# A fitted model's guesses for materials that may not exist

Crystal & Theory & Remark & Estimated optical band gap (Tauc) [eV] \\
\hline
Ta0.77Zr0.23O2.385 glass & ML-r²SCAN with HSE06's shift & a learned potential made the glass; this method failed a lab check & 4.70 \\
In0.19Si0.12Se0.69 glass & ML-r²SCAN with HSE06's shift & a learned potential made the glass; this method failed a lab check & 1.56 \\
amorphous As17Ge4Si75S4 & ML-r²SCAN with HSE06's shift & a learned potential made the glass; this method failed a lab check & 1.29 \\
amorphous W oxide & ML-r²SCAN with HSE06's shift & a learned potential made the glass; this method failed a lab check & 3.90 \\